Learned estimates of DFT results for materials that may not exist (not first-principles results)

| formula | space group | method | remark | result |
|---|---|---|---|---|
| Cd2SiO4 | Fddd | ML-r²SCAN | - | electronic permittivity by r2SCAN 3.65 |
| Ag2BeS4Si | #82 | ML-HSE | without LO-TO splitting | highest zone-center phonon 569 cm⁻¹ |
| Al2Si2Sr | #164 | ML-r²SCAN | - | formation energy -0.36 eV per atom |
| amorphous Si83La17 oxide | - | ML-r²SCAN | a learned potential made the glass | formation energy -3.05 eV/atom |
| Ti3In/HfSiO4 stack, with 2 interfacial O atoms per nm² | - | ML-r²SCAN | a learned potential made the glass | unrelaxed work of separation 1.97 J/m² |
| Ge4Pd2Pt | #12 | ML-r²SCAN | - | plasma frequency 5.00 eV |
| YInO3/LaAl0.25Sc0.75O3 heterojunction, (001) orientation, at the in-plane lattice constant of PbHfO3 | - | an ML model of a dielectric-dependent hybrid + spin-orbit coupling | this method failed a lab check | hole barrier from the first layer into the second 0.11 eV |
| amorphous Se67La24Ta9 oxide | - | ML-HSE | a learned potential made the glass | predicted gap with tail states 4.56 eV |